## As3 Cu2 Mg3 O12 [C2/c], for T = 300 K
ML-DFT-r2SCAN results
four phonon percent of heat carrying phonons scattering: 8.5

## Ca1 O6 Ta2 [P321], for T = 300 K
ML-r2SCAN+U results
four phonon percent of heat carrying phonons scattering: 4.83

## Al1 Ba1 Ga1 Se4 [P4/nbm], for T = 300 K
ML-r2SCAN+rVV10 results
four phonon percent of heat carrying phonons scattering: 7.5

## B1 Ca1 Mn1 O4 [P4/ncc], for T = 300 K
ML-r2SCAN+U results
four phonon percent of heat carrying phonons scattering: 9.6

## N1 Nd2 O3 Sc1 [I4mm], for T = 300 K
ML-DFT-r2SCAN results
four phonon percent of heat carrying phonons scattering: 14.8

## Cs5Ge2TeS6 [C2/m], at 300 K
ML-DFT-r2SCAN results
four phonon percent of heat carrying phonons scattering: 16.7

## F1 N1 O4 Th1 [P6_3mc], for T = 300 K
ML-DFT-r2SCAN results
four phonon percent of heat carrying phonons scattering: 39.3

## F1 Nb1 O9 Ti1 V2 [P1], for T = 300 K
ML-r2SCAN+U results
four phonon percent of heat carrying phonons scattering: 14.8

## C2H6MnS6P2 [P-1], for T = 300 K
ML-r2SCAN+rVV10 results
four phonon percent of heat carrying phonons scattering: 18.4

## Li2 Mg1 Se1 Si1 Te3 [Pc], for T = 300 K
ML-DFT-r2SCAN results
four phonon percent of heat carrying phonons scattering: 13.9

## NaCaPaS4 [R-3], at 300 K
ML-DFT-r2SCAN results
four phonon percent of heat carrying phonons scattering: 7.9

## Ga1 O4 P1 [Pnc2], for T = 300 K
ML-DFT-r2SCAN results
four phonon percent of heat carrying phonons scattering: 41.7